| compound | symmetry | system | theory | result |
|---|---|---|---|---|
| Ca2ZrS4 | Pbam | - | ML-r2SCAN | gap slope with pressure -39 meV/GPa |
| AlK$_3$Cs$_6$Sb$_4$ | P6$_3$/mmc | - | ML-r2SCAN+rVV10 | hole mass (along c) 1.2 m_e |
| GaKS$_2$ | I$\bar{4}$2d | 300 K | ML-r2SCAN+rVV10 | frequency below which heat is carried (50%) 48 cm-1 |
| SrCa3Zn | P21/m | - | ML-r2SCAN | resistivity times mean free path along worst axis 36 ×10⁻¹⁶ Ω m² |